Estimates only: a machine-learned model predicted what each named method would give, and no value below is a calculation or measurement. Some random noise has been added.

Based on surrogate r2SCAN+rVV10, the relaxed film-substrate work of separation for a film of K(110) on Ni₂Si(100) (Co2Si structure) with 10.1 atoms/nm² of nitrogen at the interface (remark: this method has passed no lab check, and failed one on pairs that react) is estimated at 1.1 J m-2.
For a system consisting of interstitial oxygen neighboring lithium at a substitutional site in diamond-cubic Ge (Fd-3m), the surrogate HSE06 hybrid DFT association energy (neutral defects, positive = bound) is about 1.0 eV.
For reference, the surrogate HSE06 hybrid DFT association energy (> 0 is attractive) for neutral pair from neutral constituents for the silver interstitial paired with molybdenum-site chromium in 2H-MoS2 is 1.0 eV.
Applied to phosphorus on a host lattice site at an interface site in the Ti₂Pd/Si(110) stack (remark: an idealized interface), surrogate r2SCAN meta-GGA gives the dopant segregation energy as about -2.02 eV.
For the zirconium interstitial held at a monovacancy with two Be substituted in its first shell in α-Ge, we find the surrogate HSE06 hybrid DFT sequential binding energy (energy with which the preformed neutral cluster holds one further neutral interstitial) to be 3.42 eV.
Method: surrogate HSE06 hybrid DFT; property: interstitial-to-cluster binding energy; structure: a vacancy with three Se on neighbouring lattice sites in diamond cubic Si (Fd-3m) with nitrogen at an interstitial site attached (remark: all defects neutral); value: about 1.95 eV.
The segregation energy per dopant atom obtained with surrogate r2SCAN meta-GGA for interstitial hafnium in the interfacial region of Mo (bcc)/Ge(111) (remark: an idealized interface) is about -3.0 eV.
Based on surrogate HSE06 hybrid DFT, the complex binding energy (neutral defects, positive = bound) for the niobium–vacancy complex (Nb_In–V_As) in CuAu-type In0.5Ga0.5As (long-range-ordered alloy) is estimated at about 0.8 eV.
The entry for Au(111) on B-terminated ReB₂(0001) (rhenium diboride structure) with chlorine at 3.9 atoms per nm² trapped beneath the film (remark: this method has passed no lab check, and failed one on pairs that react) records the surrogate r2SCAN+rVV10 film-substrate work of separation (including relaxation, with the impurity remaining on the surface where it is more stable) as 0.6 J m-2.
This section concerns the (Al$_{Ge}$–O$_{i}$) defect complex in zinc-blende Si$_{0.5}$Ge$_{0.5}$ (F-43m, no. 216, an ordered alloy), whose pair binding energy for neutral defects (energy cost of separating the pair) in surrogate HSE06 hybrid DFT is 1.1 eV.
The predicted work of separation after relaxation for Ni(111) in contact with Al₂O₃(100) (β-gallia structure) across an interface containing a sheet density of 2.0e14 carbon atoms per cm² (remark: not checked against measurements), using surrogate r2SCAN meta-GGA, is 0.5 J m-2.
For a defect pair of Na on the Ge site and Sr on the Ge site in zinc-blende SiGe (alloy in an ordered configuration), surrogate HSE06 hybrid DFT gives the E_bind (positive means attraction) for neutral defects as 2.88 eV.
